Estimated by a model fitted to DFT

ML-predicted HSE06 predicts that chlorine migration by the interstitial mechanism in La2O3 (P-3m1) (hexagonal, charge +1) has an energy barrier for diffusion (excluding formation) of 1.3 eV.
ML-predicted HSE06 gives the Fe interstitial carrying total charge +2 in litharge-type SnO a kinetic barrier to long-range diffusion of 0.64 eV.
ML-estimated r2SCAN predicts that the 0 state of Se_N bound to a nearest-neighbour N vacancy in cubic BN has a migration barrier of 7.74 eV.
ML-r2SCAN predicts that the +2 state of Mo_C with a neighbouring V_C in SiC (4H) has a migration barrier of 5.66 eV.